Surrogate-model predictions

When CdBr2(0001) [4H polytype] on ZrSiO4(100) is calculated with estimated r²SCAN+rVV10, the ideal work of separation (W_sep) is 0.24 J m⁻².

When TbAs(100) on Zr3Te(100) is calculated with estimated r²SCAN+rVV10, the ideal work of separation (W_sep) is 1.86 J m⁻².

When P63/mmc Tm(10-11) on F-43m ThNiSn(110) is calculated with estimated r²SCAN+rVV10 (remark: this method failed a lab check: work of separation), the ideal work of separation (W_sep) is 2.43 J m⁻².

We ran estimated r²SCAN+rVV10 on R-3m Pt2Te3(0001) on P42/mmc PtS(100) (remark: this method failed a lab check: work of separation) and found that its ideal work of separation (W_sep) is 1.1 J m⁻².

When Imma BaAg2(121) on P6/mmm HfB2(10-11) is calculated with estimated r²SCAN+rVV10, the ideal work of separation (W_sep) is 2 J m⁻².

We ran estimated r²SCAN+rVV10 on Pm-3m VIr3(111) on Im-3m W(100) and found that its ideal work of separation (W_sep) is 5.77 J m⁻².

We ran estimated r²SCAN+rVV10 on Ta2C(01−12) with an Ir(001) overlayer (remark: this method has passed no lab check, and failed one on pairs that react) and found that its separation work is 5.51 J m⁻².

When Bi(0001) on Pm(0001) is calculated with estimated r²SCAN+rVV10, the ideal work of separation (W_sep) is 1.76 J m⁻².

When CrO2(100) on ThCl4(101) is calculated with estimated r²SCAN+rVV10 (remark: this method failed a lab check: work of separation), the ideal work of separation (W_sep) is 0.41 J m⁻².

We ran estimated r²SCAN+rVV10 on CoGe(001) on SiC(111)B [F-43m] (remark: this method failed a lab check: work of separation) and found that its ideal work of separation (W_sep) is 3.62 J m⁻².

When Nb4N5(001) on Zr3GeO8(001) is calculated with estimated r²SCAN+rVV10 (remark: this method failed a lab check: work of separation), the ideal work of separation (W_sep) is 1.75 J m⁻².

We ran estimated r²SCAN+rVV10 on Au(110) on Cu2S(100) (remark: this method failed a lab check: work of separation) and found that its ideal work of separation (W_sep) is 1.18 J m⁻².

When Li2SiO3(100) with a Hf(0001) overlayer is calculated with estimated r²SCAN+rVV10 (remark: this method failed a lab check: a work of adhesion's change between two substrates), the separation work is 0.97 J m⁻².

We ran estimated r²SCAN+rVV10 on ScPt3(100) on δ-NbN(100) and found that its ideal work of separation (W_sep) is 3.12 J m⁻².

We ran estimated r²SCAN+rVV10 on TmNiSb(110) on AgAlTe2(110) and found that its ideal work of separation (W_sep) is 1.53 J m⁻².

When IrO2(101) on Sr(10-10) is calculated with estimated r²SCAN+rVV10, the ideal work of separation (W_sep) is 3.35 J m⁻².

When Ti5Si3(10-10) on Ti2GaN(0001) is calculated with estimated r²SCAN+rVV10, the ideal work of separation (W_sep) is 4.67 J m⁻².

When Ce(001) on C(0001) (graphite structure) is calculated with estimated r²SCAN+rVV10 (remark: this method failed its lab check), the separation work is 0.84 J m⁻².

When MgAu(110) on TmMg(100) is calculated with estimated r²SCAN+rVV10, the ideal work of separation (W_sep) is 2.26 J m⁻².

When LaTe(100) on AuSn(10-11) is calculated with estimated r²SCAN+rVV10, the ideal work of separation (W_sep) is 1.42 J m⁻².

When ZrTe(11-20) on Fe(100) is calculated with estimated r²SCAN+rVV10, the ideal work of separation (W_sep) is 2.1 J m⁻².

We ran estimated r²SCAN+rVV10 on P63/mmc CrSb(10-10) on P63/mmc WSe2(0001) (remark: this method failed a lab check: work of separation) and found that its ideal work of separation (W_sep) is 0.28 J m⁻².

We ran estimated r²SCAN+rVV10 on HfMo2(100) on Hf(0001) and found that its ideal work of separation (W_sep) is 4.27 J m⁻².

When CuS2(100) on CuInS2(110) is calculated with estimated r²SCAN+rVV10 (remark: this method failed a lab check: work of separation), the ideal work of separation (W_sep) is 0.49 J m⁻².

We ran estimated r²SCAN+rVV10 on Fm-3m Rh(111) on Cmcm BaZnOS(010) (remark: this method failed a lab check: work of separation) and found that its ideal work of separation (W_sep) is 1.59 J m⁻².

When SnTe(111) on cubic ZnS(111)B is calculated with estimated r²SCAN+rVV10, the ideal work of separation (W_sep) is 0.61 J m⁻².

We ran estimated r²SCAN+rVV10 on TiW(111) [bcc (111)] on HoS(100) and found that its ideal work of separation (W_sep) is 2.35 J m⁻².

We ran estimated r²SCAN+rVV10 on Cr3C2(001) on Na3OCl(100) (remark: this method failed a lab check: work of separation) and found that its ideal work of separation (W_sep) is 1.66 J m⁻².

When Bi2Ir2O7(111) on InSe(0001) [P63/mmc] is calculated with estimated r²SCAN+rVV10 (remark: this method failed a lab check: work of separation), the ideal work of separation (W_sep) is 0.35 J m⁻².

When Pnma PtGe(011) on I4/mcm AgAuF4(100) is calculated with estimated r²SCAN+rVV10 (remark: this method failed a lab check: work of separation), the ideal work of separation (W_sep) is 1.72 J m⁻².

When Pm-3m Ni3Si(100) on I4/mmm Dy2O2Te(103) is calculated with estimated r²SCAN+rVV10 (remark: this method failed a lab check: work of separation), the ideal work of separation (W_sep) is 1.95 J m⁻².

We ran estimated r²SCAN+rVV10 on Ni2Si(001) on HfO2(011) [Pbca] (remark: this method failed a lab check: work of separation) and found that its ideal work of separation (W_sep) is 1.71 J m⁻².